Y3ScTe6 (R-3) by ML-r²SCAN+rVV10 shifted to the HSE06 gap => linear absorption coefficient (direct transitions, 589 nm) 1.6 per μm
triclinic gadolinium disilicate (P1) by ML-r²SCAN shifted to the HSE06 gap => linear absorption coefficient (direct transitions, 589 nm) 0.0 per μm
triclinic Cs₄TcPb₂Cl₁₂ (cesium technetium lead chloride) (P1) by ML-r²SCAN+rVV10 shifted to the HSE06 gap => linear absorption coefficient (direct transitions, 589 nm) 0.0 per μm
monoclinic Ag₅FeHf₂O₈ (silver iron hafnium oxide) (C2) by ML-r²SCAN+U shifted to the HSE06 gap => linear absorption coefficient (direct transitions, 589 nm) 0.0 per μm
tetragonal Rb₃TlCl₄ (rubidium thallium chloride) (I4/mmm) by ML-r²SCAN shifted to the HSE06 gap with spin–orbit coupling => linear absorption coefficient (direct transitions, 589 nm) 0.0 per μm
rhombohedral Ba₅Ca₃Te₈ (barium calcium telluride) (R3̄m) by ML-r²SCAN+rVV10 shifted to the HSE06 gap => linear absorption coefficient (direct transitions, 589 nm) 0.0 per μm
orthorhombic barium orthoborate (Pnnm) by ML-r²SCAN shifted to the HSE06 gap with spin–orbit coupling => linear absorption coefficient (direct transitions, 589 nm) 0.0 per μm
Na4PbCd2S6 (C2) by ML-r²SCAN shifted to the HSE06 gap => linear absorption coefficient (direct transitions, 589 nm) 1.1 per μm
orthorhombic MgCdBr₄ (magnesium cadmium bromide) (Pmc2₁) by ML-r²SCAN+rVV10 shifted to the HSE06 gap => linear absorption coefficient (direct transitions, 589 nm) 0.0 per μm
FrPd2F5 (Imma) by ML-r²SCAN shifted to the HSE06 gap => linear absorption coefficient (direct transitions, 589 nm) 0.0 per μm
monoclinic Cs₃AgCe₂Se₆ (cesium silver cerium selenide) (C2) by ML-r²SCAN+rVV10 shifted to the HSE06 gap => linear absorption coefficient (direct transitions, 589 nm) 14.6 per μm
Zr2SnO4 (Fd-3m) by ML-r²SCAN+U shifted to the HSE06 gap => linear absorption coefficient (direct transitions, 589 nm) 20.0 per μm
Sr6ZnWBr2O18 (Cc) by ML-r²SCAN shifted to the HSE06 gap => linear absorption coefficient (direct transitions, 589 nm) 0.0 per μm
monoclinic C₁₀H₈CdN₆Se₂ (P2₁/c) by ML-r²SCAN+rVV10 shifted to the HSE06 gap => linear absorption coefficient (direct transitions, 589 nm) 0.0 per μm
monoclinic LiCo(SeO₄)(OH) (P2₁/c) by ML-r²SCAN+U shifted to the HSE06 gap => linear absorption coefficient (direct transitions, 589 nm) 0.0 per μm
monoclinic AgCd₂Br₅ (silver cadmium bromide) (C2/c) by ML-r²SCAN+rVV10 shifted to the HSE06 gap => linear absorption coefficient (direct transitions, 589 nm) 0.0 per μm
Cu2Si4O9 (P21/c) by ML-r²SCAN+U shifted to the HSE06 gap => linear absorption coefficient (direct transitions, 589 nm) 0.0 per μm
monoclinic N₆H₁₁IO₂ (Pm) by ML-r²SCAN+rVV10 shifted to the HSE06 gap => linear absorption coefficient (direct transitions, 589 nm) 0.0 per μm
monoclinic Na₂Be₄Cd₃As₆ (sodium beryllium cadmium arsenide) (P2/c) by ML-r²SCAN+rVV10 shifted to the HSE06 gap => linear absorption coefficient (direct transitions, 589 nm) 6.8 per μm
orthorhombic C₄H₇BO₈ (Ibam) by ML-r²SCAN+rVV10 shifted to the HSE06 gap => linear absorption coefficient (direct transitions, 589 nm) 0.0 per μm
rhombohedral KBa₃MoO₆ (potassium barium molybdenum oxide) (R3̄c) by ML-r²SCAN shifted to the HSE06 gap => linear absorption coefficient (direct transitions, 589 nm) 0.5 per μm
cubic muriate of potash (Fm3̄m) by ML-r²SCAN+rVV10 shifted to the HSE06 gap => linear absorption coefficient (direct transitions, 589 nm) 0.0 per μm
cubic Cs₂PoBr₆ (Fm3̄m) by ML-r²SCAN shifted to the HSE06 gap with spin–orbit coupling => linear absorption coefficient (direct transitions, 589 nm) 0.0 per μm
rhombohedral MgMn₃(CO₃)₄ (R3̄) by ML-r²SCAN shifted to the HSE06 gap => linear absorption coefficient (direct transitions, 589 nm) 0.0 per μm